Estimated by a model fitted to DFT

{"formula": "Fm-3m Cu(100) on R-3m NaInS2(10-14)", "xc": "ML-predicted r2SCAN+rVV10", "remark": "this method failed a lab check: work of separation", "work of separation [J/m²]": 1.2}
{"formula": "Rh2S3(010)/BAs(110) interface", "xc": "ML-predicted r2SCAN+rVV10", "work of separation [J/m²]": 1.9}
{"formula": "Ia-3 Sc2O3(110) on P-3m1 SrZn2As2(10-11)", "xc": "ML-predicted r2SCAN+rVV10", "work of separation [J/m²]": 1}
{"formula": "Ibam Ba2ZnBi2(010) on Pnma PbCl2(001)", "xc": "ML-predicted r2SCAN+rVV10", "work of separation [J/m²]": 0.5}
{"formula": "CdBr2(0001) [4H polytype]/RbI(100) interface", "xc": "ML-predicted r2SCAN+rVV10", "work of separation [J/m²]": 0.2}
{"formula": "Ni3Ge(100)/CaTiO3(010) interface", "xc": "ML-predicted r2SCAN+rVV10", "remark": "this method failed a lab check: work of separation", "work of separation [J/m²]": 2.3}
{"formula": "VTc(100)/ZnTe(110) interface", "xc": "ML-predicted r2SCAN+rVV10", "remark": "this method failed a lab check: work of separation", "work of separation [J/m²]": 2.3}
{"formula": "ZnO2H2(001)/AlN(10-10) interface", "xc": "ML-predicted r2SCAN+rVV10", "work of separation [J/m²]": 2.4}
{"formula": "TiRu(100)/AlInAs2(100) [zincblende (110)] interface", "xc": "ML-predicted r2SCAN+rVV10", "remark": "this method failed a lab check: work of separation", "work of separation [J/m²]": 3.3}
{"formula": "Ni(001) on top of N-terminated Ta2N(−12−11)", "xc": "ML-predicted r2SCAN+rVV10", "remark": "this method has passed no lab check, and failed one on pairs that react", "work of separation [J/m²]": 4.2}
{"formula": "Pm-3m MgPd(111) on I41/a CaWO4(112)", "xc": "ML-predicted r2SCAN+rVV10", "remark": "this method failed a lab check: work of separation", "work of separation [J/m²]": 0.9}
{"formula": "Fm-3m BaO(100) on Pnma GaO2H(100)", "xc": "ML-predicted r2SCAN+rVV10", "work of separation [J/m²]": 0.8}